Calculated results with some random noise added

crystal  space group  case  theory  remark  result
polar orthorhombic HfO2  -  Al substituting for Hf directly beside the Sc_Hf substitutional defect  approximate HSE06  the host may rearrange around Al_Hf–Sc_Hf(0)  transition level above valence band (0/-2) 1.47 eV
alpha-quartz SiO2  P3221  1NN complex of a single Zr atom replacing Si with an extra Li atom between lattice sites  approximate HSE06  the host may rearrange around Zr_Si–Li_i(-1)  ε(0/-1) above the valence band maximum 6.36 eV
cubic Y2O3  Ia-3  F on O's site next to Zr on Y's site  approximate HSE06  -  ε(-1/-2) referenced to the valence band edge 5.7 eV
β-Ga2O3  -  S in place of one O atom paired with Zn on the Ga site  approximate HSE06  -  location of ε(+1/-1) above the valence band edge 1.85 eV
MgO  Fm-3m  B on Mg's site next to N on O's site  approximate HSE06  -  location of ε(0/-2) above the valence band edge 6.26 eV
c-BN  -  C occupying one N site paired with one Be atom in place of a host B atom at nearest-neighbour distance  approximate HSE06  -  transition level above valence band (-1/-2) 3.04 eV
bixbyite In2O3  -  C_O-Mo_In pair  approximate HSE06  C_O–Mo_In(+6) has rearranged away from the named sites; C_O–Mo_In(+6) may not be converged; the host may rearrange around C_O–Mo_In(+6); a level of C_O–Mo_In may be missing  +6/+3 thermodynamic level (from VBM) 1.28 eV
wurtzite ZnO  -  Li on Zn's site  approximate HSE06  a level of Li_Zn(0) may be missing; Li_Zn probably holds its hole too weakly here  transition level above valence band (0/-1) 0.04 eV
cubic GaAs  -  C_As substitution next to substitutional Ga on the As sublattice  approximate HSE06  -  ε(+1/0) − E_V 0.14 eV
fluorite CaF2  -  O_F substitution paired with oxygen in place of one fluorine atom  approximate HSE06  -  0/-2 charge-state transition energy above the VBM 4.96 eV
α-Al2O3  -  Mg in place of one Al atom paired with a N atom occupying an O site  approximate HSE06  Mg_Al–N_O(+4) can rearrange into a lower defect; Mg_Al–N_O(+4) may not be converged  ε(+4/+3) referenced to the valence band edge 0.66 eV
diamond cubic Si  -  Ge on Si's site next to interstitial Ni  approximate HSE06  Ge_Si–Ni_i(+1) is lower with its parts further apart; Ge_Si–Ni_i(0) is lower with its parts further apart  transition level above valence band (+1/0) -0.53 eV
HfZrO4  Pc  interstitial O, an ordered alloy  approximate HSE06  the host may rearrange around O_i(+2)  +2/0 thermodynamic level (from VBM) 0.76 eV
4H-SiC  P63mc  Cl_C-C_i complex  approximate HSE06  Cl_C–C_i(+1) has rearranged away from the named sites; Cl_C–C_i(0) has rearranged away from the named sites  ε(+1/0) − E_V 3.41 eV
zinc-blende InP  F-43m  P substituting for In and Be at a site normally held by In side by side  approximate HSE06  -  transition level above valence band (0/-1) 1.33 eV
ZrSiO4  I41/amd  complex of aluminum replacing a silicon atom and yttrium replacing a zirconium atom  approximate HSE06  -  0/-1 ionization level above the VBM 1.01 eV
wurtzite GaN  -  Li_Ga-Mg_Ga complex  approximate HSE06  -  ε(-2/-3) referenced to the valence band edge 1.86 eV
monoclinic ZrO2  -  Si substituting for Zr immediately neighbouring the Mg_Zr substitutional defect  approximate HSE06  the host may rearrange around Mg_Zr–Si_Zr(0)  thermodynamic 0/-2 level above the valence band 1.76 eV
wurtzite AlN  -  N monovacancy with one Ga atom in place of a host Al atom as its nearest neighbour  approximate HSE06  -  (0/-1) level measured from the valence band maximum 4.41 eV
rutile GeO2  -  N on O's site next to Si on Ge's site  approximate HSE06  N_O–Si_Ge(+4) has rearranged away from the named sites  thermodynamic charge transition level (+4/0) from the valence band 1.1 eV
HfSiO4  I41/amd  V_Si defect as a nearest neighbour of the O monovacancy  approximate HSE06  v_O–v_Si can rearrange into a lower defect  thermodynamic charge transition level (-2/-3) from the valence band 5.99 eV
2H-MoS2  -  Cl substituting for S as a nearest neighbour of H at an interstitial site  approximate HSE06  -  transition level above valence band (+2/0) 0.59 eV
rhombohedral LaAlO3  -  O vacancy and N occupying one O site side by side  approximate HSE06  N_O–v_O(+5) may not be converged  ε(+5/+3) referenced to the valence band edge 1.19 eV